Values estimated by a neural network for real and hypothetical materials (not calculations):

Calculations on ScAl2Ga3 [P-3m1, No. 164] with ML-r²SCAN (remark: probably metallic, and in good metals electrons carry most of the heat) yield a minimum lattice thermal conductivity of 0.9 W/(m K).
Calculations on Ti3MnRu2 [P4/mmm, No. 123] with ML-r²SCAN (remark: probably metallic, and in good metals electrons carry most of the heat) yield a minimum lattice thermal conductivity of 1.3 W/(m K).
Calculations on C9H12N4O4S [Pmm2, No. 25] with ML-r2SCAN+rVV10 yield a minimum lattice thermal conductivity of 1.0 W/(m K).
Calculations on NbTi2NiIr2Al3 [Amm2, No. 38] with ML-r²SCAN (remark: probably metallic, and in good metals electrons carry most of the heat) yield a minimum lattice thermal conductivity of 1.2 W/(m K).
Calculations on TbTaO4 [C2/c] with ML-r²SCAN yield a minimum lattice thermal conductivity of 1.2 W/(m K).
With ML-r²SCAN, we obtain for HfZn [Pm-3m, No. 221] (remark: probably metallic, and in good metals electrons carry most of the heat) a minimum lattice thermal conductivity of 0.71 W/(m K).
With ML-r²SCAN, we obtain for Pt3Zn3O8(OH)2 [P-1, No. 2] a minimum lattice thermal conductivity of 1.2 W/(m K).
Calculations on Ta4MnFe3MoIr2 [P4/mmm] with ML-r²SCAN (remark: probably metallic, and in good metals electrons carry most of the heat) yield a minimum lattice thermal conductivity of 0.9 W/(m K).
Calculations on InSe2 [P6_3/mmc, No. 194] with ML-r2SCAN+rVV10 (remark: probably metallic, and in good metals electrons carry most of the heat) yield a minimum lattice thermal conductivity of 0.36 W/(m K).
Calculations on LaPdZnGe2 [P4/nmm] with ML-r²SCAN (remark: probably metallic, and in good metals electrons carry most of the heat) yield a minimum lattice thermal conductivity of 0.69 W/(m K).
With ML-r²SCAN, we obtain for Rh5In3 [Pbam, No. 55] (remark: probably metallic, and in good metals electrons carry most of the heat) a minimum lattice thermal conductivity of 0.8 W/(m K).
Calculations on SrCdSi2P4 [P-1] with ML-r²SCAN yield a minimum lattice thermal conductivity of 0.83 W/(m K).
Calculations on Y3CoAg3Rh5 [Immm, No. 71] with ML-r²SCAN (remark: probably metallic, and in good metals electrons carry most of the heat) yield a minimum lattice thermal conductivity of 0.75 W/(m K).
With ML-r2SCAN+rVV10, we obtain for LaCu3Se3 [R-3, No. 148] a minimum lattice thermal conductivity of 0.57 W/(m K).
With ML-r²SCAN, we obtain for Pd2W3B2 [P2/m, No. 10] (remark: probably metallic, and in good metals electrons carry most of the heat) a minimum lattice thermal conductivity of 1.1 W/(m K).
With ML-r²SCAN, we obtain for Y3Sr4Ca5 [P-1, No. 2] (remark: probably metallic, and in good metals electrons carry most of the heat) a minimum lattice thermal conductivity of 0.32 W/(m K).
With ML-r2SCAN+U, we obtain for ZnVMn2O6 [C2/c, No. 15] a minimum lattice thermal conductivity of 1.2 W/(m K).
With ML-r2SCAN+rVV10, we obtain for Y6NiBr10 [P-1, No. 2] a minimum lattice thermal conductivity of 0.40 W/(m K).
Calculations on RhSeF [P2_1/c, No. 14] with ML-r²SCAN yield a minimum lattice thermal conductivity of 0.76 W/(m K).
With ML-r²SCAN, we obtain for Nb2Ga2Co3Si4Pt4 [R-3m, No. 166] (remark: probably metallic, and in good metals electrons carry most of the heat) a minimum lattice thermal conductivity of 1.0 W/(m K).
With ML-r²SCAN, we obtain for Nb4AuSiC2 [P-6m2] (remark: probably metallic, and in good metals electrons carry most of the heat) a minimum lattice thermal conductivity of 1.1 W/(m K).
Calculations on La8AlNi7Sn8 [P2_1/c, No. 14] with ML-r²SCAN (remark: probably metallic, and in good metals electrons carry most of the heat) yield a minimum lattice thermal conductivity of 0.56 W/(m K).
Calculations on CaIn6Ga [P4/mmm, No. 123] with ML-r²SCAN (remark: probably metallic, and in good metals electrons carry most of the heat) yield a minimum lattice thermal conductivity of 0.31 W/(m K).
With ML-r²SCAN, we obtain for ScTi2 [I4/mmm, No. 139] (remark: probably metallic, and in good metals electrons carry most of the heat) a minimum lattice thermal conductivity of 0.9 W/(m K).